Learned estimates of DFT results for real and hypothetical materials (not first-principles results).

Task: estimate the ML-r2SCAN+rVV10 result for C5H6S4 (C2/c).
Answer: hole mass 5 m_e

Q: What does ML-r2SCAN+rVV10 give for Pm6GdBi5O18 (Imm2)?
A: The mean electron effective mass is 0.7 electron masses.

Q: What does ML-r2SCAN give for TaFe9Pt3W3 (Pmn21)?
A: The bulk modulus is 216 GPa.

Task: estimate the ML-HSE06 result for N on O's site in ZnIn2O4 (Fd-3m) (remark: further charges may be stable).
Answer: transition level above valence band (0/-1) 2.0 eV

Task: estimate the ML-r2SCAN result for Mg18NbIn2Ga5Ni6 (Amm2).
Answer: plasma frequency 3.0 eV

Task: estimate the ML-r2SCAN+rVV10 result for a-Zr31Ge23As38Sb8 (at.%) (remark: a learned potential made the glass).
Answer: Young's modulus 75 GPa

Task: estimate the ML-r2SCAN with HSE06 band edges result for 4H-SiC(000-1) covered by magnesium (remark: this method failed a lab check).
Answer: electron barrier 1.4 eV

Q: What does ML-r2SCAN+rVV10 give for a-ZnO–La2O3 (69.3 mol% ZnO, 30.7 mol% La2O3) (remark: a learned potential made the glass)?
A: The Young's modulus is 79 GPa.

Q: What does ML-r2SCAN give for Gd12Rh20O47S (P1)?
A: The predicted band gap is 1.1 eV.

Q: What does ML-r2SCAN+rVV10 give for a dilute Ba solute in Sb (R-3m)?
A: The heat of solution from its element is -1.1 eV.

Task: estimate the ML-r2SCAN, averaged at 300 K, over all directions result for Cs2B2Se3S (C2).
Answer: mean hole mass 1.7 mₑ

Q: What does ML-r2SCAN give for magnesium selenide (MgSe) (F-43m) (T = 300 K)?
A: The isotopically pure lattice thermal conductivity is 30 W/(m K).

Q: What does ML-r2SCAN give for La4Y8Ta9Ag3O42 (P21)?
A: The shear modulus is 66 GPa.

Q: What does ML-r2SCAN with HSE06 band edges give for silicon(100) covered by ZrVSi, with interfacial B (remark: this method failed a lab check)?
A: The electron barrier is 0.3 eV.

Q: What does ML-HSE06 + SOC give for the InGaAs (In content 50%)/InAs0.375P0.1875Sb0.4375 heterojunction (substrate: InP(001)) (remark: this method failed a lab check)?
A: The electron barrier from the first layer into the second is 0.1 eV.

Task: estimate the ML model of a learned potential result for a-Sb9Te26S65 (at.%).
Answer: density 3.7 g/cm³

Q: What does ML-r2SCAN+rVV10 give for BaAg2TiTe4 (I-42m)?
A: The shear modulus is 10 GPa.

Task: estimate the ML-r2SCAN+rVV10 with HSE06 band edges result for gold(001) on top of scandium phosphate (100).
Answer: electron barrier 2.5 eV

Q: What does ML-HSE06 give for ScGaBi2O6 (P63mc)?
A: The electronic permittivity is 5.1.

Q: What does ML-r2SCAN give for a-Al2O3 with an Ag3Pd metal gate (remark: a learned potential made the glass; this method failed a lab check)?
A: The effective work function is 4.3 eV.

Q: What does ML-r2SCAN give for a-Al2O3 with an YRu metal gate (remark: a learned potential made the glass; this method failed a lab check)?
A: The effective work function is 3.4 eV.

Task: estimate the ML-r2SCAN result for Sr2ErRuO6 (C2/m) (T = 300 K).
Answer: isotopically pure lattice thermal conductivity 3.1 W/(m K)

Task: estimate the ML-r2SCAN+rVV10 with HSE06 band edges result for a Hf3AlN(010) contact on magnesium tetraboride (001) (remark: this method failed a lab check).
Answer: electron barrier 0.8 eV

Task: estimate the ML-r2SCAN result for CaCo (R-3m).
Answer: formation energy 0.1 eV per atom